{"formula": "Ba₆Sr₄MnAs₈S₄", "sg": "Pmc2₁, orthorhombic", "xc": "ML-r2SCAN+rVV10", "minimum lattice thermal conductivity [W/(m K)]": 0.503}
{"formula": "La2ScIr4Y3", "sg": "P-4m2", "xc": "ML-r2SCAN meta-GGA", "remark": "probably metallic, and in good metals electrons carry most of the heat", "minimum lattice thermal conductivity [W/(m K)]": 0.456}
{"formula": "SnMg₃C₂", "sg": "P3̄m1, trigonal", "xc": "ML-r2SCAN meta-GGA", "remark": "probably metallic, and in good metals electrons carry most of the heat", "minimum lattice thermal conductivity [W/(m K)]": 1.09}
{"formula": "KGdO₂", "sg": "P6₃/m, hexagonal", "xc": "ML-r2SCAN meta-GGA", "minimum lattice thermal conductivity [W/(m K)]": 0.84}
{"formula": "Hf₂TaZn₂Ir₂Ru", "sg": "P4/mmm, tetragonal", "xc": "ML-r2SCAN meta-GGA", "remark": "probably metallic, and in good metals electrons carry most of the heat", "minimum lattice thermal conductivity [W/(m K)]": 0.794}
{"formula": "Y4MgCu3Br8", "sg": "F-43m", "xc": "ML-r2SCAN meta-GGA", "remark": "probably metallic, and in good metals electrons carry most of the heat", "minimum lattice thermal conductivity [W/(m K)]": 0.392}
{"formula": "W₂RhB₂", "sg": "Immm, orthorhombic", "xc": "ML-r2SCAN meta-GGA", "remark": "probably metallic, and in good metals electrons carry most of the heat", "minimum lattice thermal conductivity [W/(m K)]": 1.50}
{"formula": "BaZr(BO₃)₂", "sg": "R3̄, rhombohedral", "xc": "ML-r2SCAN meta-GGA", "minimum lattice thermal conductivity [W/(m K)]": 1.18}